# Estimates from a network trained on simulations for known or invented materials

ML-r2SCAN+rVV10 predicts that the NbGaCl5 homobilayer (remark: this method failed a lab check) has a separation work of 0.197 J/m². ML-r2SCAN+rVV10 gives the SnAs2Te4 homobilayer (remark: this method failed a lab check) a separation work of 0.342 J/m².